Machine-learning estimates:

Crystal, Method, Remark, Conduction band lineup (second layer measured from the first layer) [eV]
"β-Ga2O3/β-In0.5Ga1.5O3 heterostructure, strained to β-Al0.25Ga1.75O3 (−201)", an ML model of a dielectric-dependent hybrid + spin-orbit coupling, this method failed a lab check, -0.21
"KTaO3/LaAl0.25Sc0.75O3 heterostructure, strained to LaScO3 (001)", an ML model of a dielectric-dependent hybrid + spin-orbit coupling, this method failed a lab check, 2.57
"K0.5Ag0.5SbO3/KTaO3 heterostructure, strained to SrSnO3 (001)", an ML model of a dielectric-dependent hybrid + spin-orbit coupling, this method failed a lab check, 2.06
"LaScO3/CaSnO3 heterostructure, strained to BaHf0.25Ti0.75O3 (001)", an ML model of a dielectric-dependent hybrid + spin-orbit coupling, this method failed a lab check, -2.35
"β-Al1.5Ga0.5O3/β-Ga2O3 heterostructure, strained to β-In0.5Ga1.5O3 (010)", an ML model of a dielectric-dependent hybrid + spin-orbit coupling, this method failed a lab check, -1.35
"β-Ga2O3/β-AlIn0.25Ga0.75O3 heterostructure, strained to β-Al0.5Ga1.5O3 (010)", an ML model of a dielectric-dependent hybrid + spin-orbit coupling, this method failed a lab check, 0.61
"AgNbO3/YScO3 heterostructure, strained to SrTiO3 (001)", an ML model of a dielectric-dependent hybrid + spin-orbit coupling, this method failed a lab check, 3.71
"β-Al0.25In0.25Ga1.5O3/β-Al0.75In0.5Ga0.75O3 heterostructure, strained to β-Al0.25Ga1.75O3 (010)", an ML model of a dielectric-dependent hybrid + spin-orbit coupling, this method failed a lab check, -0.05
"K0.5Ag0.5Ta0.75Nb0.25O3/K0.5Na0.5TaO3 heterostructure, strained to PrScO3 (001)", an ML model of a dielectric-dependent hybrid + spin-orbit coupling, this method failed a lab check, 0.25
"β-Al0.25In0.5Ga1.25O3/β-Al1.25Ga0.75O3 heterostructure, strained to β-Al0.25Ga1.75O3 (−201)", an ML model of a dielectric-dependent hybrid + spin-orbit coupling, this method failed a lab check, 1.14
"Sr0.5Pb0.5Hf0.25Ti0.75O3/PbZrO3 heterostructure, strained to SrTiO3 (001)", an ML model of a dielectric-dependent hybrid + spin-orbit coupling, this method failed a lab check, 0.50
"AgTaO3/PbSn0.25Ti0.75O3 heterostructure, strained to SrSnO3 (001)", an ML model of a dielectric-dependent hybrid + spin-orbit coupling, this method failed a lab check, -0.36
"β-Al0.75In0.25GaO3/β-Al1.25Ga0.75O3 heterostructure, strained to β-AlIn0.5Ga0.5O3 (001)", an ML model of a dielectric-dependent hybrid + spin-orbit coupling, this method failed a lab check, 0.61
"β-Al1.25In0.5Ga0.25O3/β-Al0.25In0.25Ga1.5O3 heterostructure, strained to β-Al1.25In0.5Ga0.25O3 (001)", an ML model of a dielectric-dependent hybrid + spin-orbit coupling, this method failed a lab check, -0.41
"AgTa0.75Nb0.25O3/PbZrO3 heterostructure, strained to K0.5Ag0.5Nb0.75Sb0.25O3 (001)", an ML model of a dielectric-dependent hybrid + spin-orbit coupling, this method failed a lab check, 0.65
LaGa0.75In0.25O3/LaGaO3 on SrTiO3(001), an ML model of a dielectric-dependent hybrid + spin-orbit coupling, this method failed a lab check, 0.13
"CaSnO3/LaGaO3 heterostructure, strained to SrTiO3 (001)", an ML model of a dielectric-dependent hybrid + spin-orbit coupling, this method failed a lab check, 1.26
"β-Al1.25In0.5Ga0.25O3/β-Ga2O3 heterostructure, strained to β-Al1.25In0.25Ga0.5O3 (−201)", an ML model of a dielectric-dependent hybrid + spin-orbit coupling, this method failed a lab check, -0.59
"SrZrO3/AgTaO3 heterostructure, strained to Ba0.5Ca0.5HfO3 (001)", an ML model of a dielectric-dependent hybrid + spin-orbit coupling, this method failed a lab check, -1.66
β-Al0.75In0.5Ga0.75O3/β-Al0.25Ga1.75O3 on β-Al0.5Ga1.5O3(−201), an ML model of a dielectric-dependent hybrid + spin-orbit coupling, this method failed a lab check, 0.04
KNbO3/PbSnO3 on Ba0.5Pb0.5SnO3(001), an ML model of a dielectric-dependent hybrid + spin-orbit coupling, this method failed a lab check, 0.51
Y0.5Bi0.5ScO3/La0.5Bi0.5ScO3 on AgNbO3(001), an ML model of a dielectric-dependent hybrid + spin-orbit coupling, this method failed a lab check, -0.55
"β-Al1.25Ga0.75O3/β-In0.25Ga1.75O3 heterostructure, strained to β-Al0.5In0.5GaO3 (010)", an ML model of a dielectric-dependent hybrid + spin-orbit coupling, this method failed a lab check, -1.36
Sr0.5Ca0.5SnO3/PbHfO3 on KTaO3(001), an ML model of a dielectric-dependent hybrid + spin-orbit coupling, this method failed a lab check, -0.21
"Ba0.5Pb0.5HfO3/BaSnO3 heterostructure, strained to BaHf0.75Ti0.25O3 (001)", an ML model of a dielectric-dependent hybrid + spin-orbit coupling, this method failed a lab check, -2.20
"CaTiO3/CaHfO3 heterostructure, strained to Ba0.5Sr0.5Sn0.25Ti0.75O3 (001)", an ML model of a dielectric-dependent hybrid + spin-orbit coupling, this method failed a lab check, 2.45
"β-Al0.25In0.25Ga1.5O3/β-Al1.25In0.5Ga0.25O3 heterostructure, strained to β-Al0.75Ga1.25O3 (010)", an ML model of a dielectric-dependent hybrid + spin-orbit coupling, this method failed a lab check, 0.39
PbHfO3/BaZrO3 on La0.5Bi0.5In0.5Y0.5O3(001), an ML model of a dielectric-dependent hybrid + spin-orbit coupling, this method failed a lab check, 0.85
"La0.5Bi0.5InO3/LaIn0.5Lu0.5O3 heterostructure, strained to SrTiO3 (001)", an ML model of a dielectric-dependent hybrid + spin-orbit coupling, this method failed a lab check, 1.59
"β-In0.5Ga1.5O3/β-Al1.25In0.25Ga0.5O3 heterostructure, strained to β-Ga2O3 (−201)", an ML model of a dielectric-dependent hybrid + spin-orbit coupling, this method failed a lab check, 0.93
"AgTaO3/La0.5Y0.5ScO3 heterostructure, strained to LaScO3 (001)", an ML model of a dielectric-dependent hybrid + spin-orbit coupling, this method failed a lab check, 2.35
"Sr0.5Pb0.5Hf0.5Ge0.5O3/PbSn0.5Ti0.5O3 heterostructure, strained to NaTa0.5Sb0.5O3 (001)", an ML model of a dielectric-dependent hybrid + spin-orbit coupling, this method failed a lab check, -0.95